In place of calculations or measurements, all entries below give a machine-learned model's estimate of what the named method would yield. Some random noise has been added.

The value we adopt for the ML-predicted r²SCAN segregation energy (final minus initial energy as the dopant leaves the semiconductor interior for the best interface site) of substitutional sulfur on the Si site where ScP meets Si(001) (remark: an idealized interface) is -1.7 eV.
In this work, the film-substrate work of separation (including relaxation, with the impurity remaining on the surface where it is more stable) for Au(001) on WO₃(001) with 9.2 aluminum atoms per square nanometre where the two meet (remark: this method failed a lab check: a work of adhesion's change between two substrates) at the ML-predicted r²SCAN+rVV10 level is about 1.7 J/m^2.
Using ML-predicted r²SCAN, we find that the bulk-to-interface transfer energy (dopant energy at the best interface site minus that in the semiconductor) for the W₅Si₃/Si(111) interface with the nickel interstitial (remark: an idealized interface) is about -1.6 eV.
For the interfacial work of separation of TiAl(101)/Hf-terminated SrHfO₃(101) with 0.60 ML of chlorine between film and substrate (remark: not checked against measurements), ML-predicted r²SCAN yields 0.2 J/m^2.
For reference, the ML-predicted r²SCAN dopant segregation energy for a single nickel interstitial sitting between the ZrVSi film and the Si(001) surface (remark: an idealized interface) is -1.61 eV.
For the Mo<sub>i</sub>–Zn<sub>i</sub> pair in θ-Al<sub>2</sub>O<sub>3</sub> (C2/m), the binding energy (positive if they attract) (between neutral defects) at the ML-predicted HSE06 level of theory is 0.67 eV.
The segregation energy (energy change on moving the dopant from inside the semiconductor to its most stable interface site) obtained with ML-predicted r²SCAN for chromium at an interstitial site located at the SiGe(001)/Sr (fcc) boundary (remark: an idealized interface) is -1.31 eV.
The table lists the ML-predicted r²SCAN+rVV10 impurity-modified work of separation for Zn(0001) in contact with AlF₃(011̄2) across an interface containing oxygen at a dose of 8.3e14 cm^-2 (remark: this method failed a lab check: a work of adhesion's change between two substrates) as 0.4 J/m^2.
Density functional theory with ML-predicted HSE06 puts the binding energy E<sub>b</sub> (positive means attraction) for neutral defects for the Mo-Li pair (Mo<sub>Si</sub>–Li<sub>i</sub>) in diamond cubic silicon at 1.23 eV.
With exchange and correlation described by ML-predicted HSE06, the neutral-interstitial binding energy for the defect in diamond-cubic Ge (Fd-3m) made by adding a single silver interstitial to a vacancy whose nearest neighbours include two Se is about 2.9 eV.
Using ML-predicted HSE06, we find that the binding energy of the complex for neutral defects (positive if bound) for titanium substituting for zinc complexed with interstitial zinc in ZnO (zinc oxide) is -0.2 eV.
The ML-predicted HSE06 functional places the stepwise interstitial binding energy for a vacancy decorated with one Sb on adjacent substitutional sites in diamond-cubic Ge (Fd-3m) after capturing the Ag_i defect (remark: all defects neutral) at 3.21 eV.
If you need the Eb (neutral defects, positive means attraction) for As on O's site next to Mg on Hf's site in HfO2 (Pca21), ML-predicted HSE06 gives about 2.8 eV.
The table lists the ML-predicted HSE06 Eb (neutral defects, energy released on pairing) for a P–Br defect pair (P_{O}–Br_{O}) in θ-aluminum oxide as 2.3 eV.
Question: For substitutional indium where TiSi₂ (C54) meets SiGe(110) (remark: an idealized interface), what is the minimum segregation energy (interface minus semiconductor interior, at the most favourable site) in ML-predicted r²SCAN? Answer: -0.42 eV.
Applied to the Pd(001)/polar orthorhombic hafnia-type ZrO₂(110) interface with manganese at a coverage of 3/4 ML (remark: not checked against measurements), ML-predicted r²SCAN gives the relaxed film-substrate work of separation as 2.0 J/m^2.
Here the pair dissociation energy (energy needed to split the neutral pair into isolated neutral defects) for antimony on the S sublattice in the first coordination shell of an extra molybdenum atom on the monolayer in single-layer MoS₂ is given by ML-predicted HSE06 as 1.27 eV.
